Estimated by a model fitted to DFT

rutile germania (P42/mnm, no. 136), barium atom occupying a germanium lattice site neighboring an antimony atom occupying a germanium lattice site (Ba_Ge–Sb_Ge) by ML-estimated HSE06 (remark: shallow levels aren't counted) => charge-state transition level (+/0) under the CBM 2.66 eV